# Estimates from a network trained on simulations for known or invented materials

Calculations on orthorhombic Ti₃Mn₂NiSb₃ (space group Imm2) with ML-r2SCAN meta-GGA yield a formation energy of -0.47 eV per atom.